lead carbonate [R32] was studied in ML-r²SCAN+U, where its static dielectric constant equals 27.8. Within ML-HSEsol, ordered Hg0.5Mg0.5Te [R3m] is found to have a static dielectric constant of 12.0. CsBrF6 [R-3] was studied in ML-r²SCAN, where its static dielectric constant equals 6.32. Te3SO8 [P-1] was studied in ML-r²SCAN and r²SCAN+rVV10, where its static dielectric constant equals 18.4. Within ML-r²SCAN and HSE06, Cr3GaCd2S8 [R-3m] is found to have a static dielectric constant of 11.2. Within ML-r²SCAN and r²SCAN+rVV10, Tl3La2Br9 [R-3c] is found to have a static dielectric constant of 12.2. Mn3Ge3TeSe3 [P1] was studied in ML-r²SCAN+U and HSE06, where its static dielectric constant equals 21.0. GeTa2O7 [Cm] was studied in ML-r²SCAN, where its static dielectric constant equals 24.5. Within ML-r²SCAN, GaInO3 [Pnma] is found to have a static dielectric constant of 19.1. Within ML-r²SCAN+U and PBEsol+U, Fe4YAc3S8O4 [P1] is found to have a static dielectric constant of 22.8. Within ML-r²SCAN, LiAt [P63/mmc] is found to have a static dielectric constant of 11.4. Ca2O2Cl2 [C2/m] was studied in ML-r²SCAN, where its static dielectric constant equals 6.44.